Task: estimate the ML-r2SCAN+rVV10 with HSE06 band edges result for the YPO4(100)/Fe(110) interface.
Answer: Schottky barrier Φn 3.46 eV

Task: estimate the ML-r2SCAN+rVV10 with HSE06 band edges result for the Ca-terminated CaTiO3(010)/W(110) interface.
Answer: Schottky barrier Φn 0.26 eV

Task: estimate the ML-r2SCAN+rVV10 with HSE06 band edges result for Ta(110) on BaO(001) (rock salt structure).
Answer: Schottky barrier Φn -0.15 eV

Task: estimate the ML-r2SCAN+rVV10 with HSE06 band edges result for the ThO2(110)/Au(001) interface.
Answer: Schottky barrier Φn 4.01 eV

Q: What does ML-r2SCAN+rVV10 with HSE06 band edges give for Re(0001) on NaCl(001) (rock salt structure)?
A: The Schottky barrier Φn is 2.85 eV.

Q: What does ML-r2SCAN+rVV10 with HSE06 band edges give for the Y2SiO5(001)/Pb(111) interface?
A: The Schottky barrier Φn is 3.17 eV.

Q: What does ML-r2SCAN+rVV10 with HSE06 band edges give for the SrHfO3(001)/CuZn(110) interface?
A: The Schottky barrier Φn is 2.17 eV.

Q: What does ML-r2SCAN+rVV10 with HSE06 band edges give for the AlF3(01−12)/TiN(001) interface?
A: The Schottky barrier Φn is 1.53 eV.

Task: estimate the ML-r2SCAN+rVV10 with HSE06 band edges result for the α-cristobalite-type SiO2(001)/Al(111) interface.
Answer: Schottky barrier Φn 2.81 eV

Task: estimate the ML-r2SCAN+rVV10 with HSE06 band edges result for the BAs(110)/In(101) interface.
Answer: Schottky barrier Φn 1.55 eV

Q: What does ML-r2SCAN+rVV10 with HSE06 band edges give for the BeO(11−20)/Ag(111) interface?
A: The Schottky barrier Φn is 4.98 eV.

Q: What does ML-r2SCAN+rVV10 with HSE06 band edges give for Mg(0001) on CaSnO3(001) (orthorhombic perovskite structure)?
A: The Schottky barrier Φn is 0.01 eV.

Task: estimate the ML-r2SCAN+rVV10 with HSE06 band edges result for the LiGaO2(010)/Au(001) interface.
Answer: Schottky barrier Φn 2.20 eV

Q: What does ML-r2SCAN+rVV10 with HSE06 band edges give for the LaPO4(001)/Pb(001) interface?
A: The Schottky barrier Φn is 3.02 eV.

Task: estimate the ML-r2SCAN+rVV10 with HSE06 band edges result for the polar orthorhombic hafnia-type HfO2(110)/TiN(001) interface.
Answer: Schottky barrier Φn 2.04 eV

Q: What does ML-r2SCAN+rVV10 with HSE06 band edges give for the polar orthorhombic hafnia-type HfO2(210)/Ce(001) interface?
A: The Schottky barrier Φn is 1.51 eV.